{"formula": "Sr2Ga2Te5", "sg": "Pnma", "xc": "ML-r2SCAN+rVV10", "predicted band gap [eV]": 1.02}
{"formula": "La10YScSi4", "sg": "I4/mcm", "xc": "ML-r2SCAN", "predicted band gap [eV]": 0.00}
{"formula": "SrKBP2O8", "sg": "P-1", "xc": "ML-r2SCAN", "predicted band gap [eV]": 6.39}
{"formula": "AuSr2", "sg": "P6_3/mmc", "xc": "ML-r2SCAN", "predicted band gap [eV]": 0.00}
{"formula": "Ga4Cu5Ba2", "sg": "Fmmm", "xc": "ML-r2SCAN", "predicted band gap [eV]": 0.00}
{"formula": "USnBr6", "sg": "I4/mmm", "xc": "ML-r2SCAN+U+rVV10", "predicted band gap [eV]": 1.19}
{"formula": "Ni13Al2Sc24Er5", "sg": "Pm", "xc": "ML-r2SCAN", "remark": "4f levels left out", "predicted band gap [eV]": 0.00}
{"formula": "Co2AlGa", "sg": "Fm-3m", "xc": "ML-r2SCAN", "predicted band gap [eV]": 0.00}
{"formula": "O5SiSb2", "sg": "Pnma", "xc": "ML-r2SCAN", "predicted band gap [eV]": 3.15}
{"formula": "Bi4AgGa3In", "sg": "I4mm", "xc": "ML-r2SCAN+rVV10", "predicted band gap [eV]": 0.00}
{"formula": "Pt3C", "sg": "P6_3/mmc", "xc": "ML-r2SCAN", "predicted band gap [eV]": 0.00}
{"formula": "SnSiAs2", "sg": "R3m", "xc": "ML-TASK", "predicted band gap [eV]": 0.38}